Crystal & Symmetry & Method & Result \\
\hline
hexagonal La$_{5}$Co$_{12}$Al$_{54}$ & P6/mmm & ML-DFT (PBEsol) & bulk modulus 106 GPa \\
K3LiNp2S6 & P4mm & ML-hybrid DFT (HSE06) & predicted band gap 2.34 eV \\